Predictions of a model fitted to DFT (not calculations):

NbCsTe3SO13 (C2/c, monoclinic) was studied in ML-DFT (r2SCAN), where its hole effective mass equals 4 mₑ.